Machine-learning estimates, not calculations

CoSi2 (Fm-3m), Hf on the Co site paired with a Co vacancy, fluorite-type
functional: ML-r2SCAN
diffusion barrier: 2.75 eV

MgO (Fm-3m), chromium migration by the interstitial mechanism, rock-salt, charge 0
functional: ML-r2SCAN
kinetic barrier to long-range diffusion: 0.36 eV

GeO2 (P3121), Sb migration by the interstitial mechanism, α-quartz, charge +5
functional: ML-estimated r2SCAN
migration energy: 1.59 eV

rock-salt TiC, Re on the Ti site paired with a Ti vacancy
functional: estimated r2SCAN
migration barrier: 5.28 eV

zinc-blende ZnS, Pt on interstitial sites with charge +2
functional: ML-predicted HSE06
activation energy for migration: 0.98 eV

Al2O3, 0 state of W(Al) diffusing via V(Al), corundum
functional: ML-predicted r2SCAN
migration energy: 2.9 eV

SiGe (F-43m), interstitially diffusing Ta carrying total charge +3, ordered zinc-blende
functional: ML-estimated r2SCAN
diffusion barrier: 1.85 eV

wurtzite BeO, N interstitial in the +1 charge state
functional: ML-estimated r2SCAN
migration enthalpy: 2.26 eV

SiC, -2 state of Sr on the Si site paired with a Si vacancy, 4H
functional: ML-r2SCAN
migration barrier: 3.88 eV

In2O3 (Ia-3), interstitially diffusing C carrying total charge +4, bixbyite
functional: surrogate HSE06
long-range migration barrier: 1.76 eV

ZnO (P63mc), mobile interstitial Y, q = +3, wurtzite
functional: ML-HSE06
diffusion barrier: 1.07 eV

anatase TiO2, interstitial As atom in the -1 charge state
functional: ML-predicted r2SCAN
migration barrier: 1.2 eV